Estimates, from a fitted model

# ML-estimated atomic volume Ω [Å³ per atom]; ML-estimated formation enthalpy [eV/atom]; ML-estimated incompressibility [GPa]; ML-estimated highest phonon frequency [cm⁻¹]; ML-estimated thermal conductivity [W/(m K)]
palladium iron sulfide PdFe$_{2}$S$_{4}$: 17.08 -0.51 65 383 4.39
Ba$_{2}$Cd$_{3}$Se$_{6}$O$_{18}$: 15.85 -1.50 41 831 1.30
calcium neodymium germanide Ca$_{2}$Nd$_{3}$Ge$_{7}$: 23.0 -0.77 65 244 9.2
orthorhombic CsTi$_{2}$GeH$_{3}$O$_{8}$ (Cccm): 12.64 -2.24 54 2137 1.48
Pr$_{2}$Bi$_{10}$Fe$_{7}$O$_{21}$Cl$_{8}$: 16.99 -1.63 63 653 1.13
Rb3TaF8: 17.49 -3.34 24 573 1.00
Ce$_{6}$Te$_{2}$Ni: 29.8 -0.85 41 164 1.19
Fe$_{3}$Te$_{3}$SO$_{12}$: 13.79 -1.41 53 976 1.50
VPdPt: 14.23 -0.33 220 236 29.6
neodymium vanadium silicide NdV$_{2}$Si$_{2}$: 17.10 -0.63 110 410 12.5
H$_{6}$Te$_{3}$Se$_{2}$SO$_{3}$F$_{3}$: 15.29 -0.84 19 2109 0.81
K2Au7P8Br6: 25.0 -0.43 31 451 0.86
Rb3.96Li0.04SnSb6: 40.7 -0.40 16 223 0.61
barium tin rhodium sulfide BaSn$_{4}$Rh$_{2}$S$_{6}$: 22.3 -0.83 65 342 1.04
Lu$_{6}$As$_{2}$Ta: 24.1 -0.71 77 200 4.43
titanium iron tungsten oxide TiFeW$_{3}$O$_{12}$: 12.39 -2.31 130 963 2.18
K$_{4}$HgSb$_{2}$O$_{8}$: 16.10 -1.67 59 689 1.49
Y$_{2}$Ge$_{0.1}$Si$_{0.9}$CO$_{7}$: 11.46 -3.15 140 1478 2.70
CdH$_{8}$O$_{2}$B$_{4}$Cl$_{2}$: 11.68 -0.71 15 2855 1.35
potassium copper sulfide KCuS$_{3}$: 22.7 -0.58 26 440 2.16
NdGeNi$_{2}$: 17.22 -0.62 100 242 13.1
Rb6TmLa3S9: 31.3 -1.98 33 285 1.13
europium neodymium chromium oxide Eu$_{0.25}$Nd$_{0.75}$CrO$_{3}$: 11.49 -3.13 190 702 3.95
NaNd$_{3}$GeS$_{7}$: 22.0 -1.81 63 417 0.98